| Formula | Space group | Case | Functional | Remark | Result |
|---|---|---|---|---|---|
| ScRb3S3 | C2/m | (20-1) slab | ML-r2SCAN+rVV10 | - | ionization energy 3.76 eV |
| a-Ge21As14Sb28Se37 | - | - | ML-r2SCAN with HSE06's shift | a learned potential made the glass; this method failed a lab check | estimated Tauc gap 0.70 eV |
| monoclinic NdPO4 | - | 300 K | ML-r²SCAN | - | isotopically pure lattice thermal conductivity 3.8 W/(m K) |
| NiThYLaO6 | P2/m | (20-1) slab | an ML model of the study of adsorption in HSE06 (starting from r2SCAN's structures) | - | adsorption energy of H by HSE06 -0.18 eV |
| AuBa4Y3 | R-3m | - | ML-r²SCAN | - | shear modulus 9.9 GPa |
| Al2Te5 | I4/m | - | ML-r2SCAN+rVV10 | - | bulk modulus 24.4 GPa |
| monolayer antimonene on TaN(100) | - | - | ML-r2SCAN+rVV10 | - | unrelaxed work of separation 2.28 J/m² |
| Pt3CoY2Si4 | P-4m2 | - | ML-r²SCAN | - | bulk modulus 160 GPa |
| Ta4GeSi7 | P4mm | - | ML-r²SCAN | - | shear modulus 150 GPa |
| Th2SiC2 | I4/mmm | - | ML-r2SCAN+rVV10 | - | bulk modulus 135 GPa |
| Ga2SnB2O6F2 | I4_1/amd | point defect N(O), growth conditions most conducive to defect formation | ML-r2SCAN with HSE06 band edges | further charges may be stable | formation energy with Fermi level in mid gap 1.79 eV |
| stack with Bi oxide between amorphous SiO2 and amorphous HfO2 | - | - | ML-r²SCAN | a learned potential made the glass; this method failed a lab check; the HfO2 is largely crystalline | threshold shift -0.719 V |
| CaSi2NiO6 | P2_1 | 300 K | ML-r²SCAN | - | isotopically pure lattice thermal conductivity 4.4 W/(m K) |
| AgTe2Se | I4mm | - | ML-r2SCAN+rVV10 | - | formation energy 0.00 eV/atom |
| Pd | Fm-3m | Ga in dilute solid solution | ML-r²SCAN | - | heat of solution from its element -2.02 eV |
| Al3Te13Pd6 | Cm | - | ML-r²SCAN | - | plasma frequency 2.10 eV |
| Cu (110) contact to ML GaS | - | - | ML-r2SCAN+rVV10 | - | unrelaxed work of separation 0.75 J/m² |
| Al(O) alloy at 650 K | - | - | ML-r²SCAN | - | free energy of segregation to grain boundaries -0.31 eV |
| Rb4K6S2O3 | P6_222 | - | ML-r2SCAN+rVV10 | without LO-TO splitting | highest zone-center phonon frequency 370 cm-1 |
| SbGeCl5 | Cc | - | ML-r2SCAN+rVV10 | - | hole mass 2.32 m_e |
| AuSc6Sb2 | P-62m | - | ML-r²SCAN | - | plasma frequency 2.14 eV |
| Si/a-Ba0.7Zr0.3O1.3 interface | - | - | ML-r2SCAN with hybrid band edges | a learned potential made the glass; this method failed a lab check | electron barrier 1.22 eV |
| TiGe2Sb2Se4 | P2_1/m | - | ML-PBEsol+SOC | - | phonon-limited resistivity at 300 K 79 μΩ cm |
| HfIr2Au | P4/mmm | (111) surface | ML-r²SCAN | - | adsorption energy of H by r2SCAN -0.93 eV |
| Y2Mg3Sc6Zn3 | P-3 | - | ML-r²SCAN | without LO-TO splitting | highest zone-center phonon frequency 259 cm-1 |
| Fm-3m Na2Se (110) on a P4/nmm SnO (001) substrate, coincidence cell 2 | - | - | ML-r2SCAN+rVV10 | this method failed a lab check | work of separation 0.26 J/m² |
| HfKO2 | Pnma | - | ML-r2SCAN, quasi-harmonic to first order | - | mean linear thermal expansion at 300 K by r2SCAN 12.9 10⁻⁶/K |
| I41/amd Sn(101) on P-31m CdAs2O6(10-10) | - | - | ML-r2SCAN+rVV10 | this method failed a lab check | work of separation 1.10 J/m² |
| ZnMgSi2O6 | C2/c | - | ML-r2SCAN+U, with HSE06's ε∞ | - | static dielectric constant 7.6 |
| C12H20N4O12K4 | P-1 | - | ML-r2SCAN+rVV10 | - | estimated band gap 4.54 eV |
| β-AlGaO3/β-AlIn0.25Ga0.75O3 on β-Al0.5In0.25Ga1.25O3(001) | - | - | an ML model of a dielectric-dependent hybrid+SOC | this method failed a lab check | hole barrier from the first layer into the second 0.04 eV |
| VCaO3 | Pnma | - | ML-r2SCAN+U | - | estimated band gap 0.37 eV |